# Surrogate-model predictions for known or invented materials

Calculations on Tb$_2$OSe$_2$ (space group Cc, monoclinic) (300 K) with ML-r2SCAN yield a lattice thermal conductivity κ$_{pure}$ of isotopically pure material of 2.4 W/(m·K).
Calculations on Be$_9$Mg$_3$Rb$_6$Cs$_2$Se$_{16}$ (space group Ibam, orthorhombic) with ML-r²SCAN+rVV10 yield an isotopically pure average lattice thermal conductivity at room temperature (r2SCAN, BTE) of 0.8 W/(m·K).
Calculations on MnTlSb$_3$S$_6$ (space group P31c, trigonal) (300 K) with ML-r2SCAN yield a lattice thermal conductivity κ$_{pure}$ of isotopically pure material of 0.7 W/(m·K).
With ML-r²SCAN+rVV10, we obtain for AlZn$_3$PTe$_3$ (space group R3m, rhombohedral) (temperature: 300) an isotopically pure average lattice thermal conductivity at room temperature (r2SCAN, BTE) of 15 W/(m·K).
Calculations on CaPbC$_2$O$_6$ (space group P-1, triclinic) (300 K) with ML-r2SCAN yield a lattice thermal conductivity κ$_{pure}$ of isotopically pure material of 1.4 W/(m·K).
With ML-r²SCAN+rVV10, we obtain for HgSc2Se4 (space group Fd-3m) an isotopically pure average lattice thermal conductivity at room temperature (r2SCAN, BTE) of 2.0 W/(m·K).
Calculations on Ba2RaSeIF4 (space group P-1) with ML-r2SCAN yield an isotopically pure average lattice thermal conductivity at room temperature (r2SCAN, BTE) of 1.2 W/(m·K).
With ML-r²SCAN+U, we obtain for Ag1 F6 Mn1 (space group R-3) (evaluated at temperature T = 300 K) a lattice thermal conductivity κ$_{pure}$ of isotopically pure material of 3.1 W/(m·K).
Calculations on SnCdTl$_2$Te$_4$ (space group Pnnm, orthorhombic) (temperature: 300) with ML-r²SCAN+rVV10 yield an isotopically pure average lattice thermal conductivity at room temperature (r2SCAN, BTE) of 0.3 W/(m·K).
Calculations on Ca$_4$Te$_3$S (space group R3m, rhombohedral) with ML-r²SCAN+rVV10 yield an isotopically pure average lattice thermal conductivity at room temperature (r2SCAN, BTE) of 1.7 W/(m·K).
With ML-r2SCAN, we obtain for Cr$_4$SnS$_8$ (space group F-43m, cubic) (300 K) a lattice thermal conductivity κ$_{pure}$ of isotopically pure material of 13 W/(m·K).
With ML-r2SCAN, we obtain for BiScLaSbO$_{10}$ (space group P-4m2, tetragonal) an isotopically pure average lattice thermal conductivity at room temperature (r2SCAN, BTE) of 6 W/(m·K).